Machine-learning estimates, not calculations

zinc-blende SeZn (space group F-43m), pair made of Zn-site W and a Zn vacancy by ML-estimated HSE06 -> binding energy (positive if they attract) (Fermi level at the conduction band's bottom) 0.08 eV
HfO2 (space group Pca21), vacancy of Hf next to interstitial K by estimated HSE06 (remark: shallow levels aren't counted) -> transition level below conduction band (+1/-1) 4.62 eV
C (space group Fd-3m), Mg on C's site next to Zn on C's site by estimated HSE06 -> binding energy (positive if they attract) (Mg_C(0) + Zn_C(0) → Mg_C–Zn_C(0)) 6.73 eV
Si2N2O (space group Cmc21), Pt migration by the interstitial mechanism, orthorhombic, charge +2 by ML-r2SCAN -> migration barrier 0.87 eV
α-GaN, pair made of Ga-site Cd and Ga-site Zr by estimated HSE06 -> binding energy (positive if they attract) (between neutral defects) 3.29 eV
CaF2 (space group Fm-3m), diffusion of interstitial Cr, fluorite-type, neutral by ML-predicted r2SCAN -> migration barrier 1.27 eV
AsB (space group F-43m), diffusion of interstitial Au, zinc-blende, -1 charge state by surrogate r2SCAN -> migration barrier 1.19 eV
α-Al2O3 (space group R-3c), interstitial Cu next to interstitial Fe by ML-estimated HSE06 -> binding energy (positive if they attract) (Cu_i(-1) + Fe_i(0) → Cu_i–Fe_i(-1)) 0.98 eV
monoclinic O2Zr (space group P21/c), pair made of Zr-site In and Zr-site La by ML-estimated HSE06 -> binding energy (positive if they attract) (In_Zr(-1) + La_Zr(-1) → In_Zr–La_Zr(-2)) -0.03 eV
La2O3 (space group P-3m1), Nb migration by the vacancy mechanism, hexagonal, on La's site, paired with a vacancy of La, charge -1 by ML-HSE06 -> migration barrier 2.01 eV
h-BN, pair made of N-site Cl and B-site Ge by ML-predicted HSE06 (remark: shallow levels aren't counted) -> transition level below conduction band (+3/+1) 4.94 eV
GaInO4Zn (space group P2/m), pair made of Ga-site Ge and a Zn-on-Ga antisite, ordered alloy structure by surrogate HSE06 -> binding energy (positive if they attract) (Ge_Ga(+1) + Zn_Ga(0) → Ge_Ga–Zn_Ga(+1)) 0.12 eV